Estimates for ideal, clean interfaces

Task: estimate the surrogate r2SCAN+rVV10 result for MgBr$_2$(0001) on top of LuTaO$_4$(010).
Answer: work of separation 0.25 J m-2

Task: estimate the surrogate r2SCAN+rVV10 result for SnSe(010) [Cmcm] on top of InSe(0001) [P$\bar{6}$m2].
Answer: work of separation 0.31 J m-2

Task: estimate the surrogate r2SCAN+rVV10 result for SrPd$_2$(111) on top of Mo(100).
Answer: work of separation 2.59 J m-2

Q: What does surrogate r2SCAN+rVV10 give for Zr$_2$Si(101) on top of MgB$_9$N(01$\bar{1}$5) (remark: this method failed a lab check: work of separation)?
A: The work of separation is 4.03 J m-2.

Q: What does surrogate r2SCAN+rVV10 give for CoAl(110) in contact with ζ-Fe2N-structured W$_2$C(111) (remark: this method has passed no lab check, and failed one on pairs that react)?
A: The work of separation is 3.53 J m-2.

Task: estimate the surrogate r2SCAN+rVV10 result for Os(0001) on Li3PO4(110) (lithiophosphate structure) (remark: this method failed a lab check: a work of adhesion's change between two substrates).
Answer: work of separation 0.79 J m-2

Q: What does surrogate r2SCAN+rVV10 give for TiSi$_2$(111) [Fddd] on top of hexagonal MoS$_2$(0001) (remark: this method failed a lab check: work of separation)?
A: The work of separation is 0.38 J m-2.

Q: What does surrogate r2SCAN+rVV10 give for rhombohedral BaTiO$_3$(11$\bar{2}$0) on top of tetragonal GeO$_2$(110)?
A: The work of separation is 0.9 J m-2.

Task: estimate the surrogate r2SCAN+rVV10 result for MoB$_2$(10$\bar{1}$1) on top of CsF(100) (remark: this method failed a lab check: work of separation).
Answer: work of separation 0.39 J m-2

Q: What does surrogate r2SCAN+rVV10 give for LaCd(110) on top of Mg$_2$Ge(110) (remark: this method failed a lab check: work of separation)?
A: The work of separation is 1.54 J m-2.

Task: estimate the surrogate r2SCAN+rVV10 result for Bi(0001) on top of FeAs$_2$(010) (remark: this method failed a lab check: work of separation).
Answer: work of separation 0.48 J m-2

Q: What does surrogate r2SCAN+rVV10 give for TiAl(101) on top of ErMg(100)?
A: The work of separation is 2.53 J m-2.

Q: What does surrogate r2SCAN+rVV10 give for P4/mmm NbRu(110) on Pnma SrSnO3(010) (remark: this method failed a lab check: work of separation)?
A: The work of separation is 3.34 J m-2.

Q: What does surrogate r2SCAN+rVV10 give for Ti$_2$InN(0001) on top of V(110)?
A: The work of separation is 5.12 J m-2.

Q: What does surrogate r2SCAN+rVV10 give for GaAs(110) on top of ZnGa$_2$O$_4$(110)?
A: The work of separation is 1.19 J m-2.

Q: What does surrogate r2SCAN+rVV10 give for ThSe$_2$(001) on top of BiO$_2$(11$\bar{1}$)?
A: The work of separation is 1.48 J m-2.

Q: What does surrogate r2SCAN+rVV10 give for YAg(110) on top of Cu$_3$Ge(001)?
A: The work of separation is 2.51 J m-2.

Task: estimate the surrogate r2SCAN+rVV10 result for TbHg(111) on top of TiAl$_3$(001).
Answer: work of separation 2.6 J m-2

Task: estimate the surrogate r2SCAN+rVV10 result for CuMnAs(001) on top of TaNi$_2$(110).
Answer: work of separation 3.89 J m-2

Q: What does surrogate r2SCAN+rVV10 give for CuSe$_2$(010) on top of Pd(111)?
A: The work of separation is 1.98 J m-2.

Task: estimate the surrogate r2SCAN+rVV10 result for NiAs(10$\bar{1}$0) on top of CoSn(0001).
Answer: work of separation 2.51 J m-2

Task: estimate the surrogate r2SCAN+rVV10 result for Fm-3m Pd(110) on Fd-3m Fe3O4(110).
Answer: work of separation 2.38 J m-2

Task: estimate the surrogate r2SCAN+rVV10 result for HfB$_{12}$(100) on top of fcc Co(100).
Answer: work of separation 4.73 J m-2

Task: estimate the surrogate r2SCAN+rVV10 result for FeSi(100) on top of BeO(10$\bar{1}$0).
Answer: work of separation 1.22 J m-2

Task: estimate the surrogate r2SCAN+rVV10 result for ZrRh$_3$(110) on top of Bi$_{12}$SiO$_{20}$(110) (remark: this method failed a lab check: work of separation).
Answer: work of separation 2.41 J m-2

Q: What does surrogate r2SCAN+rVV10 give for MgAu(110) on top of cubic La(110)?
A: The work of separation is 1.81 J m-2.

Q: What does surrogate r2SCAN+rVV10 give for Zr$_3$Te(101) on top of Tm$_2$O$_2$S(0001) (remark: this method failed a lab check: work of separation)?
A: The work of separation is 1.94 J m-2.

Q: What does surrogate r2SCAN+rVV10 give for Ti$_2$AlN(0001) on top of AuZn(100)?
A: The work of separation is 3.79 J m-2.

Q: What does surrogate r2SCAN+rVV10 give for Hf$_2$Te(100) on top of Ir(100)?
A: The work of separation is 4.09 J m-2.

Q: What does surrogate r2SCAN+rVV10 give for Ac(100) on top of CdCN$_2$(01$\bar{1}$2) (remark: this method failed a lab check: work of separation)?
A: The work of separation is 1.32 J m-2.

Q: What does surrogate r2SCAN+rVV10 give for TaB$_2$(10$\bar{1}$1) on top of MgWO$_4$(010) (remark: this method failed a lab check: work of separation)?
A: The work of separation is 0.56 J m-2.

Task: estimate the surrogate r2SCAN+rVV10 result for LaMg(110) on top of SrCN$_2$(01$\bar{1}$2) (remark: this method failed a lab check: work of separation).
Answer: work of separation 1.09 J m-2